1. titanium (space group Fm-3m), dilute Mg impurity: ML-r²SCAN enthalpy of solution from the pure element 0.55 eV
2. zirconium (space group P63/mmc), dilute W impurity: ML-r²SCAN enthalpy of solution from the pure element 1.41 eV
3. Mo (space group Im-3m), dilute Sc solute: ML-r²SCAN enthalpy of solution from the pure element -0.13 eV
4. hafnium (space group P63/mmc), dilute Ga impurity: ML-r²SCAN enthalpy of solution from the pure element -0.61 eV
5. aluminum (space group Fm-3m), dilute Ag impurity: ML-r²SCAN enthalpy of solution from the pure element 0.21 eV
6. ruthenium (space group P63/mmc), dilute Ti impurity: ML-r²SCAN enthalpy of solution from the pure element -1.09 eV
7. chromium (space group Im-3m), dilute Sb impurity: ML-r²SCAN enthalpy of solution from the pure element 1.21 eV
8. Cu (space group Fm-3m), dilute Ru solute: ML-r²SCAN enthalpy of solution from the pure element 1.06 eV
9. rhodium (space group Fm-3m), dilute Co impurity: ML-r²SCAN enthalpy of solution from the pure element 0.16 eV
10. fcc gold, dilute Y impurity: ML-r²SCAN enthalpy of solution from the pure element -2.72 eV
11. fcc zinc, dilute Pd impurity: ML-r²SCAN enthalpy of solution from the pure element -0.98 eV
12. Pt (space group I41/amd), dilute Zn solute: ML-r²SCAN enthalpy of solution from the pure element -1.53 eV
13. nickel (space group I-43m), dilute Ga impurity: ML-r²SCAN enthalpy of solution from the pure element -1.02 eV
14. lanthanum (space group P63/mmc), dilute Pt impurity: ML-r²SCAN enthalpy of solution from the pure element -1.62 eV